Estimates for ideal, clean interfaces

Crystal  Theory  Remark  Result
film of CoPt(001) on CaHCl(001)  ML-estimated r2SCAN+rVV10  this method failed a lab check: work of separation  work of interfacial separation 0.66 J/m^2
film of TaO2(100) on MgS(100)  ML-estimated r2SCAN+rVV10  this method failed a lab check: work of separation  work of interfacial separation 0.47 J/m^2
film of Ca(100) on ZrSi(010)  ML-estimated r2SCAN+rVV10  -  work of interfacial separation 1.87 J/m^2
film of SmRh(111) on TaGe2(0001)  ML-estimated r2SCAN+rVV10  -  work of interfacial separation 3.39 J/m^2
Re(0001) on HfO2(111) (baddeleyite structure)  ML-estimated r2SCAN+rVV10  this method failed a lab check: a work of adhesion's change between two substrates  work of separation (WoS) 1.51 J/m^2
P63/mmc Tb(10-10) on I4/mmm La2O2Te(101)  ML-estimated r2SCAN+rVV10  this method failed a lab check: work of separation  work of interfacial separation 1.18 J/m^2
film of AlB2(0001) on ZrTe5(010)  ML-estimated r2SCAN+rVV10  -  work of interfacial separation 0.58 J/m^2
Sr(111) on Ta3N5(110) (pseudobrookite structure)  ML-estimated r2SCAN+rVV10  this method failed its lab check  work of separation (WoS) 1.49 J/m^2
film of hexagonal CdS(10-10) on BaS3(101)  ML-estimated r2SCAN+rVV10  -  work of interfacial separation 0.57 J/m^2
film of Mo3Ga(100) on InGaN2(010) [wurtzite (10-10)]  ML-estimated r2SCAN+rVV10  this method failed a lab check: work of separation  work of interfacial separation 3 J/m^2
F-43m GaN(100) on Fm-3m NaCl(100)  ML-estimated r2SCAN+rVV10  -  work of interfacial separation 0.52 J/m^2
Ca(001)/Sn-ended SrSnO3(010)  ML-estimated r2SCAN+rVV10  this method failed a lab check: a work of adhesion's change between two substrates  work of separation (WoS) 3.26 J/m^2
Fm-3m HgPo(110) on P4/nmm LaCuOSe(100)  ML-estimated r2SCAN+rVV10  this method failed a lab check: work of separation  work of interfacial separation 0.86 J/m^2
film of Sc5Ge3(10-10) on Nb(110)  ML-estimated r2SCAN+rVV10  -  work of interfacial separation 3.67 J/m^2
film of Ti2AlC(0001) on Y5Si3(10-10)  ML-estimated r2SCAN+rVV10  -  work of interfacial separation 3.31 J/m^2
film of PdSb2(100) on PtSn(10-11)  ML-estimated r2SCAN+rVV10  -  work of interfacial separation 1.81 J/m^2
film of TaRu(101) on Ti3Se4(10-10)  ML-estimated r2SCAN+rVV10  -  work of interfacial separation 1.81 J/m^2
film of Mo3Si(111) on Cu(111)  ML-estimated r2SCAN+rVV10  -  work of interfacial separation 3.53 J/m^2
film of NdMg2(100) on NbRu(101)  ML-estimated r2SCAN+rVV10  -  work of interfacial separation 2.81 J/m^2
film of YSe(100) on BaNb4O6(100)  ML-estimated r2SCAN+rVV10  -  work of interfacial separation 2.03 J/m^2
film of Ti(10-11) on Ho(10-10)  ML-estimated r2SCAN+rVV10  -  work of interfacial separation 3.16 J/m^2
film of BaSnO3(110) on RuSi(110)  ML-estimated r2SCAN+rVV10  -  work of interfacial separation 2.04 J/m^2
Pm-3m Ti3AlN(110) on Cmce CoGe2(110)  ML-estimated r2SCAN+rVV10  -  work of interfacial separation 4.57 J/m^2
film of CuAu(110) on Ta2Se3(10-1)  ML-estimated r2SCAN+rVV10  -  work of interfacial separation 0.91 J/m^2
film of Ni(110) on TaSi2(10-11)  ML-estimated r2SCAN+rVV10  -  work of interfacial separation 5.01 J/m^2
film of TiGe2(001) on MgB2(10-11)  ML-estimated r2SCAN+rVV10  -  work of interfacial separation 2.42 J/m^2
film of InI(001) on SnS2(0001)  ML-estimated r2SCAN+rVV10  -  work of interfacial separation 0.26 J/m^2
CuPd(110) on NaF(001) (rock salt structure)  ML-estimated r2SCAN+rVV10  this method failed a lab check: a work of adhesion's change between two substrates  work of separation (WoS) 0.48 J/m^2
film of Ti5Te4(110) on SrO(100)  ML-estimated r2SCAN+rVV10  this method failed a lab check: work of separation  work of interfacial separation 0.72 J/m^2
film of CoB(110) on LaRh(010)  ML-estimated r2SCAN+rVV10  -  work of interfacial separation 3.16 J/m^2
Pb(001) on Ca-ended CaTiO3(010) (orthorhombic perovskite structure)  ML-estimated r2SCAN+rVV10  this method failed a lab check: a work of adhesion's change between two substrates  work of separation (WoS) 0.41 J/m^2
film of K2PtS2(011) on Bi2Se3(0001)  ML-estimated r2SCAN+rVV10  -  work of interfacial separation 0.34 J/m^2